Estimated by a model fitted to DFT

Compound  Space group  System  Functional  Remark  Result
2H-aluminium nitride  -  Nb–Nb defect pair (Nb(Al)–Nb(Al))  ML-HSE06 hybrid DFT  shallow levels aren't counted  donor level (+/0) above Ev 3.75 eV
rhombohedral lanthanum aluminum oxide  R-3c  Co diffusing interstitially, neutral charge state  ML-predicted r2SCAN meta-GGA  -  migration barrier 0.84 eV
m-zirconium oxide  -  Be–Hf defect pair (Be(Zr)–Hf(Zr))  estimated HSE06 hybrid DFT  -  complex binding energy (positive means attraction) for Be(Zr)^0 + Hf(Zr)^0 → (Be(Zr)-Hf(Zr))^0 0.09 eV
3C-gallium monophosphide  -  K–vacancy defect pair (K(Ga)–v(Ga))  ML-HSE06 hybrid DFT  shallow levels aren't counted  double acceptor level (-/2-) below Ec 1.03 eV
rutile tin(IV) oxide  P42/mnm  Cl-on-O substitution neighboring interstitial vanadium  ML-estimated HSE06 hybrid DFT  -  complex binding energy (positive means attraction) for Cl(O)^+ + vanadium(i)^0 → (Cl(O)-vanadium(i))^+ 0.16 eV
c-boron nitride  -  Li–O defect pair (Li(B)–O(N))  ML-predicted HSE06 hybrid DFT  -  complex binding energy (positive means attraction) for Li(B)^- + O(N)^+ → (Li(B)-O(N))^0 2.53 eV
o-hafnium dioxide  Pca21  Ag–Li defect pair (Ag(Hf)–Li(Hf))  surrogate HSE06 hybrid DFT  -  complex binding energy (positive means attraction) for Ag(Hf)^- + Li(Hf)^0 → (Ag(Hf)-Li(Hf))^- 1.25 eV
θ-aluminium oxide  C2/m  Ga-on-O substitution neighboring interstitial vanadium  ML-HSE06 hybrid DFT  shallow levels aren't counted  double donor level (2+/+) above Ev 2.65 eV